| compound | method | remark | electron barrier [eV] |
|---|---|---|---|
| 1L-Bi$_{2}$Te$_{3}$ supported on Td-WTe$_{2}$ | ML-r²SCAN+rVV10 with HSE06 band edges | this method failed a lab check | -0.25 |
| 1L-WSSe (S side down) supported on IrO$_{2}$ (110) | ML-r²SCAN+rVV10 with HSE06 band edges | this method failed a lab check | 1.41 |
| 1L-SnO supported on HfTe$_{2}$ | ML-r²SCAN+rVV10 with HSE06 band edges | this method failed a lab check | 2.63 |
| monolayer antimonene on Ga(010) | ML-r²SCAN+rVV10 with HSE06 band edges | this method failed a lab check | 0.78 |
| 1L-MoSSe (S side down) supported on Ti (10$\bar{1}$0) | ML-r²SCAN+rVV10 with HSE06 band edges | this method failed a lab check | 1.07 |
| 1L-ZrNCl supported on TaN (100) | ML-r²SCAN+rVV10 with HSE06 band edges | this method failed a lab check | -0.20 |
| monolayer ZrSe2 on Cu3Au(111) | ML-r²SCAN+rVV10 with HSE06 band edges | this method failed a lab check | 0.23 |
| monolayer MoTe2 on NiSi2(110) | ML-r²SCAN+rVV10 with HSE06 band edges | this method failed a lab check | 0.81 |
| monolayer SnS on Ta(111) | ML-r²SCAN+rVV10 with HSE06 band edges | this method failed a lab check | 0.95 |
| 1L-WSSe (Se side down) supported on TaN (100) | ML-r²SCAN+rVV10 with HSE06 band edges | this method failed a lab check | 0.43 |
| 1L-ZrNCl supported on Td-WTe$_{2}$ | ML-r²SCAN+rVV10 with HSE06 band edges | this method failed a lab check | 0.21 |
| 1L-GeS supported on Fe (110) | ML-r²SCAN+rVV10 with HSE06 band edges | this method failed a lab check | 1.09 |